Learned estimates of DFT results (not calculations)

CaScNi2As2 in P63/mmc, (10-12) facet
functional: an ML model of the study of adsorption in HSE06+D4 (starting from r2SCAN's structures)
adsorption energy of OH by HSE06+D4: -1.77 eV

Ba6ZrO8 in Fm-3m, point defect Fe_{Zr}
functional: ML-HSE06
remark: further charges may be stable
transition level above valence band (0/-1): 1.34 eV

Pm-3m SmRh(100) on Ibam SiSe2(110)
functional: ML-r2SCAN+rVV10 with HSE06 band edges
remark: this method failed a lab check; 4f levels left out
electron barrier: 0.72 eV

junction between Hg0.1875Zn0.8125S0.4375Se0.5625 and AlP, strained to In0.25Al0.75P (001)
functional: ML-HSE06+SOC
remark: this method failed a lab check
hole barrier from the first layer into the second: 0.02 eV

interface between VPd3 and GaN(10-10)
functional: ML-r²SCAN
interface energy: 1.35 J/m²

Tl3PmSe3 in P21/m, (001) facet
functional: ML-r2SCAN+rVV10
remark: 4f levels left out
ionization energy: 4.53 eV

Al0.75Ga0.25As/InAs0.1875P0.8125 on InP(001)
functional: ML-HSE06+SOC
remark: this method failed a lab check
hole barrier from the first layer into the second: 0.08 eV

amorphous Hf0.38Si0.31Al0.31O1.845
functional: ML-r2SCAN+rVV10
remark: a learned potential made the glass
formation energy: -3.31 eV/atom